Approximate values: calculated results with some random noise added.

Note that the approximate r2SCAN+rVV10 with HSE06 band edges conduction band offset of PdSe2 with respect to PtSSe for PdSe2 on PtSSe is about 0.5 eV.
For the Schottky barrier to the valence band of Ni3Ge on H-terminated diamond(110) (remark: this method failed its lab check), approximate r2SCAN with HSE06 band edges yields about 0.63 eV.
The predicted (+1/0) donor level below the conduction band for the (As_Si + Zn_Si) complex in elemental silicon, using approximate HSE06, is 0.55 eV.
The entry for B substituting for Al, Ga or In at the In0.5Al0.5As/In0.5Ga0.5As(001) interface (1.44×10¹⁴ cm⁻²) records the approximate r²SCAN ΔE_seg (In0.5Al0.5As bulk → interface) as -0.12 eV.
In the case of Sn vacancy in rutile SnO2 (P42/mnm) (remark: the host may rearrange around v_Sn(-1); v_Sn can rearrange into a lower defect), the metastable (−1/−2) double acceptor level above the valence band from approximate r²SCAN is about 0.9 eV.
Approximate r²SCAN | the (F_O + O_i) complex in α-aluminum(III) oxide (R-3c) (remark: the host may rearrange around F_O–O_i(+1); F_O–O_i(0) has rearranged away from the named sites) | metastable (+1/0) donor level above the valence band | about 1.98 eV
If approximate HSE06 is used for the point defect N_O in ferroelectric orthorhombic hafnium(IV) oxide, the resulting (+2/+1) double donor level below the conduction band is 4.6 eV.
Evaluating the segregation free energy at grain boundaries (ΔF_seg) for the Cu(Nb) alloy at 500 K with approximate r²SCAN gives -0.66 eV.
The approximate HSE06 result for the (0/−1) acceptor level below the conduction band of the point defect La_Zr in monoclinic zirconium(IV) oxide is 4.5 eV.
Result for the Be-for-Ga or Be-for-In substitution at the heterointerface of In0.5Ga0.5As on (001)-oriented InP (0.72×10¹⁴ cm⁻²), approximate r²SCAN level, ΔE_seg (InP bulk → interface): about -0.1 eV.
Approximate HSE06 pair binding energy (neutral pair from neutral constituents, isolated defects minus complex) for the (Sn_Ge + O_i) complex in zinc-blende SiGe (ordered alloy structure) (remark: Sn_Ge–O_i(0) can rearrange into a lower defect; Sn_Ge(0) can rearrange into a lower defect): about 0.12 eV.
With approximate HSE06, the highest solute-jump saddle-point energy E_sp for vacancy-assisted diffusion of substitutional yttrium on titanium sites in rutile titanium(IV) oxide (charge state -5) (remark: The guest and the vacancy have formal charges of one sign, so they may repel, and be kept together only by the definition) is about 1.66 eV.
The approximate HSE06 prediction for the migration barrier in the (0 0 1) plane of interstitial indium (In_i) diffusion in rhombohedral yttrium oxide fluoride (charge state +3) (remark: r2SCAN's barrier changed by +0.36 eV from the smaller supercell to the larger, so it may not be converged in the cell's size; In r2SCAN the search met a form with two or more host atoms on other elements' sites, 3.2 eV under the path's top; The lowest form's or the saddle's largest moves, in the smaller cell and then in HSE06, add up to over 0.8 Å, so HSE06's value is less sure) is about 3.38 eV.
Approximate HSE06 predicts the pair binding energy (neutral pair from neutral constituents, isolated defects minus complex) for Ge on C's site next to Mg on C's site in C (Fd-3m) to be about 2.7 eV.
For Br migration by the interstitial mechanism in InGaZnO4 (P2/m, ordered crystalline, charge +1), approximate r²SCAN gives the barrier to migration in the [0 1 0] direction as about 0.9 eV.
The table lists the approximate HSE06 + spin-orbit coupling valence band offset of In0.0625Al0.9375As0.5P0.5 with respect to Ge for the junction between In0.0625Al0.9375As0.5P0.5 and Ge, (110) orientation, at the in-plane lattice constant of Ge as -1.4 eV.
We report the approximate r2SCAN+rVV10 separation work for the Ti5Si3(0001) (P6_3/mcm)/Bi4Se3(0001) (R-3m) interface as 2.6 J/m2.
Using approximate r2SCAN+rVV10 with HSE06 band edges, we find that the Schottky barrier to the valence band for SrTiO3(110) (Pm-3m) contacted by TaSi2(10-10) (P6_422) (remark: this method failed a lab check: a barrier's change between two metals on one substrate) is about 3.38 eV.
